Surrogate-model predictions

Task: estimate the estimated HSE06 result for the nearest-neighbour configuration of a single F interstitial and substitutional C on the Hf site in monoclinic HfO2 (remark: shallow levels aren't counted).
Answer: transition level above valence band (+1/0) 0.82 eV

Task: estimate the surrogate HSE06 result for a chromium atom occupying a carbon site next to a Cu_i interstitial in 4H-SiC (P63mc).
Answer: binding energy (positive if they attract) (Cr_C(0) + Cu_i(-1) → Cr_C–Cu_i(-1)) 0.96 eV

Q: What does ML-predicted r2SCAN give for vacancy-mediated lutetium diffusion in Al2O3 (R-3c) (corundum, on Al's site, paired with a vacancy of Al, charge -3)?
A: The rate-limiting migration barrier is 2.55 eV.